Approximate values: calculated results with some random noise added.

Density functional theory with approximate r2SCAN puts the top of the highest hop in which the guest moves for migration of the B_C–V_C pair in rock-salt TiC (Fm-3m) at about 2.36 eV.
System: migration of the Si_Ga–V_Ga pair in β-Ga2O3 (C2/m, q=-2) (remark: r2SCAN's barrier changed by +0.40 eV from the smaller supercell to the larger, so it may not be converged in the cell's size); functional: approximate r2SCAN; top of the highest hop in which the guest moves: 2.99 eV.
We report the approximate HSE06 top of the highest hop in which the guest moves for migration of the C_O–V_O pair in tetragonal SnO (P4/nmm, q=0) as about 0.89 eV.
Within approximate HSE06, the top of the highest hop in which the guest moves for migration of the Zn_Mg–V_Mg pair in rock-salt MgO (Fm-3m, q=-2) (remark: 1 of the search's elastic bands or relaxations gave no result, which could hide a lower path) comes to 1.04 eV.
When migration of the Ru_Ta–V_Ta pair in bcc Ta (Im-3m) is treated with approximate r2SCAN, the top of the highest hop in which the guest moves is 2.14 eV.
The approximate HSE06 prediction for the top of the highest hop in which the guest moves of migration of the Sn_Ge–V_Ge pair in rutile GeO2 (P4_2/mnm, q=-4) is about 3.34 eV.
In approximate HSE06, the top of the highest hop in which the guest moves associated with migration of the N_O–V_O pair in garnet Y3Al5O12 (Ia-3d, q=-1) (remark: At the highest saddle the closed shell isn't the lowest electronic state) is about 3.04 eV.
In approximate r2SCAN, the top of the highest hop in which the guest moves associated with migration of the Mg_Co–V_Co pair in fluorite-type CoSi2 (Fm-3m) is 3.72 eV.
For migration of the F_N–V_N pair in wurtzite GaN (P6_3mc, q=+3) (remark: The guest and the vacancy have formal charges of one sign, so they may repel, and be kept together only by the definition), the approximate HSE06 top of the highest hop in which the guest moves is 3.21 eV.
For migration of the Fe_In–V_In pair in zinc-blende InP (F-43m, q=-3, unpaired electrons: 5), we find the approximate HSE06 top of the highest hop in which the guest moves to be 1.05 eV.
The entry for migration of the Mg_Ti–V_Ti pair in anatase TiO2 (I4_1/amd, q=-6) (remark: The guest and the vacancy have formal charges of one sign, so they may repel, and be kept together only by the definition) records the approximate HSE06 top of the highest hop in which the guest moves as 1.74 eV.
For migration of the Y_Sc–V_Sc pair in bixbyite Sc2O3 (Ia-3, q=-3), the top of the highest hop in which the guest moves at the approximate r2SCAN level of theory is about 2.46 eV.
System: Re migration by the vacancy mechanism in W (Im-3m, bcc, on W's site, paired with a vacancy of W) (remark: The final single points moved r2SCAN's barrier by +0.27 eV, so it depends on the k-points, or on which electronic state a run finds); functional: approximate r2SCAN; top of the highest hop in which the guest moves: 1.8 eV.
The approximate r2SCAN value of the top of the highest hop in which the guest moves for migration of the Al_Zn–V_Zn pair in zinc-blende ZnS (F-43m, q=-1) is about 2.14 eV.
For the top of the highest hop in which the guest moves of Hf migration by the vacancy mechanism in YOF (R-3m, rhombohedral, on Y's site, paired with a vacancy of Y, charge -2), approximate r2SCAN yields 3.0 eV.
With approximate HSE06, the top of the highest hop in which the guest moves for migration of the Fe_Ga–V_Ga pair in wurtzite GaN (P6_3mc, q=-3, unpaired electrons: 5) is 1.2 eV.
The approximate HSE06 functional places the top of the highest hop in which the guest moves for migration of the Si_Ti–V_Ti pair in anatase TiO2 (I4_1/amd, q=-4) at about 1.2 eV.
The short answer is that the approximate r2SCAN top of the highest hop in which the guest moves for B migration by the vacancy mechanism in Sc2O3 (Ia-3, bixbyite, on Sc's site, paired with a vacancy of Sc, charge -3) is 2.49 eV.
